Estimates, from a fitted model

compound | ML-estimated Debye temperature [K]
Nb4.6269Sn0.1431Te4 = 253
Bi2Rh2.45Ti1.05S2 = 223
TiNb2Au (Im-3m, cubic) = 264
AsBiNbReSc = 235
Mg(VSb)6 = 310
ScAs2O = 299
ScGe7Ir3 (R-3c, rhombohedral) = 355
Si0.1Pt0.9 = 232
Zr2Al0.23Sb0.77C (P63/mmc, hexagonal) = 416
Nb0.88Cr2.12 = 465
Ga6GdGe6 = 292
Nd(F3Rh)4 = 289
LaHoGa4 = 311
Hf0.92Ti0.08 = 232
LuCu3Ni4S6 = 315
CrFe6 = 459
Si2Ag2O5 = 328
YZrNbVPd = 243
NbCuBaVAs = 273
BrCl = 128
Ti6MnCo5 = 411
Zr2Ni0.9Fe0.1 = 227
As0.8Cl5Sb0.2 = 147
Tb3AlPt3 = 212
Nd0.25Ca0.75AgGe = 292
Ta0.2PFe1.8 = 484
RbAgZrTe3 = 145
GdBi2 = 152
Ta0.09Mo0.91B2 = 762
ScHfTiVZr = 244
Pd3I2Hg3 (I4/mcm, tetragonal) = 125
HoCo2Sn2 = 295